Surrogate-model predictions

[ML-predicted r2SCAN+rVV10] GaP (110) (F-43m)/BiO2 (100) (C2/c) interface: work of separation per unit area = 0.41 J m⁻²
[ML-predicted r2SCAN+rVV10] P63/mmc Ru(0001) on P-4m2 AlGaAs2(001) [zincblende (100)] (remark: this method failed a lab check: work of separation): work of separation per unit area = 2.36 J m⁻²
[ML-predicted r2SCAN+rVV10] R-3m Sb(0001) on P42/mnm MgF2(100) (remark: this method failed a lab check: work of separation): work of separation per unit area = 0.22 J m⁻²
[ML-predicted r2SCAN+rVV10] Pm-3m YPt3(110) on Fd-3m ZnFe2O4(110) (remark: this method failed a lab check: work of separation): work of separation per unit area = 2.26 J m⁻²
[ML-predicted r2SCAN+rVV10] Co (0001) (P6_3/mmc)/Au (110) (Fm-3m) interface: work of separation per unit area = 2.82 J m⁻²
[ML-predicted r2SCAN+rVV10] Mo3Te4 (01-12) (R-3)/ZnSe (110) (F-43m) interface (remark: this method failed a lab check: work of separation): work of separation per unit area = 0.32 J m⁻²
[ML-predicted r2SCAN+rVV10] P21/m MoTe2(001) on I4/mcm Ta5Si3(101): work of separation per unit area = 1.63 J m⁻²
[ML-predicted r2SCAN+rVV10] Si (111) (Fd-3m)/LuN (100) (Fm-3m) interface: work of separation per unit area = 1.77 J m⁻²
[ML-predicted r2SCAN+rVV10] In(101) on W2B(101) (CuAl2 structure) (remark: this method has passed no lab check, and failed one on pairs that react): interface separation energy = 2.84 J m⁻²
[ML-predicted r2SCAN+rVV10] Fm-3m Li2S(110) on I-42d AgAlS2(101): work of separation per unit area = 0.59 J m⁻²
[ML-predicted r2SCAN+rVV10] SrGeO3 (10-1) (C2/c)/GdTaO4 (11-1) (P2/c) interface: work of separation per unit area = 1.17 J m⁻²
[ML-predicted r2SCAN+rVV10] SrAu2O4 (100) (I4_1/a)/As2Te3 (100) (C2/m) interface: work of separation per unit area = 1.38 J m⁻²
[ML-predicted r2SCAN+rVV10] MgGeP2 (001) (I-42d)/Li3TaO4 (001) (C2/c) interface: work of separation per unit area = 0.78 J m⁻²
[ML-predicted r2SCAN+rVV10] R-3m Bi(01-12) on P4/mmm MnIr(101): work of separation per unit area = 1.98 J m⁻²
[ML-predicted r2SCAN+rVV10] YGe3 (021) (Cmcm)/CuTe (001) (Pmmn) interface: work of separation per unit area = 0.41 J m⁻²
[ML-predicted r2SCAN+rVV10] LaSF (001) (P4/nmm)/BaZrO3 (100) (Pm-3m) interface: work of separation per unit area = 1.08 J m⁻²
[ML-predicted r2SCAN+rVV10] CuMnAs (001) (P4/nmm)/ZnGa2S4 (100) (I-4) interface (remark: this method failed a lab check: work of separation): work of separation per unit area = 1.4 J m⁻²
[ML-predicted r2SCAN+rVV10] TiRu (111) (Pm-3m)/BaAl2O4 (0001) (P6_322) interface (remark: this method failed a lab check: work of separation): work of separation per unit area = 2.23 J m⁻²
[ML-predicted r2SCAN+rVV10] Pd (001)/fluorite-structured CoSi2 (111) interface (remark: this method has passed no lab check, and failed one on pairs that react): interface separation energy = 4.24 J m⁻²
[ML-predicted r2SCAN+rVV10] Cmcm HfGe2(010) on P-3m1 ZrS2(0001) (remark: this method failed a lab check: work of separation): work of separation per unit area = 1.19 J m⁻²
[ML-predicted r2SCAN+rVV10] ScB2 (11-20) (P6/mmm)/PdCu3 (110) (Pm-3m) interface: work of separation per unit area = 3.87 J m⁻²
[ML-predicted r2SCAN+rVV10] CoAl (100) (Pm-3m)/LuPd (111) (Pm-3m) interface: work of separation per unit area = 4.01 J m⁻²
[ML-predicted r2SCAN+rVV10] NbB2 (10-11) (P6/mmm)/ScS (100) (Fm-3m) interface: work of separation per unit area = 1.56 J m⁻²
[ML-predicted r2SCAN+rVV10] DyH2 (111) (Fm-3m)/Ba2PbO4 (001) (I4/mmm) interface (remark: this method failed a lab check: work of separation): work of separation per unit area = 1.83 J m⁻²
[ML-predicted r2SCAN+rVV10] R3m KBrO3(11-20) on Cmc21 Bi2GeO5(110): work of separation per unit area = 0.42 J m⁻²
[ML-predicted r2SCAN+rVV10] P2/c ScTaO4(010) on P4/nmm BaHCl(001): work of separation per unit area = 0.43 J m⁻²
[ML-predicted r2SCAN+rVV10] I4/m Zr5Te4(110) on Fm-3m LiF(100) (remark: this method failed a lab check: work of separation): work of separation per unit area = 0.35 J m⁻²
[ML-predicted r2SCAN+rVV10] HgIn (01-12) (R-3m)/ScAl3 (111) (Pm-3m) interface: work of separation per unit area = 1.66 J m⁻²
[ML-predicted r2SCAN+rVV10] Ca2Pt3O8 (0001) (R-3m)/B6P (0001) (R-3m) interface: work of separation per unit area = 4.54 J m⁻²
[ML-predicted r2SCAN+rVV10] ZrSiSe (001) (P4/nmm)/LaGaO3 (100) (Pnma) interface (remark: this method failed a lab check: work of separation): work of separation per unit area = 0.38 J m⁻²
[ML-predicted r2SCAN+rVV10] V2AlC (0001) (P6_3/mmc)/MnIr (110) (P4/mmm) interface: work of separation per unit area = 5.32 J m⁻²
[ML-predicted r2SCAN+rVV10] VP (10-10) (P6_3/mmc)/IrSi (010) (Pnma) interface: work of separation per unit area = 2.74 J m⁻²